Estimates, from a fitted model

For each compound: ML-estimated band gap E_g [electron volts]; ML-estimated Debye temperature Θ_D [kelvins]
Ba4TmAgS6 = 2.7 239
Fe2NF = 1.8 426
RbBaPSe4 (Pnma) = 2.8 156
YbY3NiS7 = 1.2 306
Ag3As0.11S3Sb0.89 = 1.9 129
Pr2Se1.8Te0.2O = 2.0 242
SrSe3 = 1.6 215
Na2PtS10 = 1.8 215
Al0.94Ga0.06H3 = 4.0 696
Lu0.51Yb0.49VO4 = 3.6 415
NiIr1.96Ru0.04O4 = 1.3 310
CrV3O9 = 2.0 425
Mg0.97Cu0.03La2HfO6 = 3.6 438
Hg3S0.1Se1.9Cl2 = 2.5 121
BaHBr0.97Cl0.03 = 4.4 212
Si4Bi4Pd = 0.47 195
Li2Mo2SrO8 = 4.1 348
Y2O2.91S0.09 = 5.4 490
TaAlS4 = 1.7 268
Mn0.06Ge0.94Se = 1.1 217
AlBiI6 = 2.0 108
Li0.03K0.97AlW2O8 = 4.7 316
Mn2SiS3O = 3.2 350
Cr0.5Ga0.5InSe3 = 1.5 202
CoCd(GeN2)2 = 2.1 489
Y0.9La0.1O0.7H1.6 = 3.0 457
I3NiRb = 1.5 121
BaLaClO2 = 5.0 279
PFe0.7Co0.3H2S5 = 2.1 262
Ga2HgSb4 = 0.41 210
KBiTe2 = 0.58 166
IrAsS = 1.6 391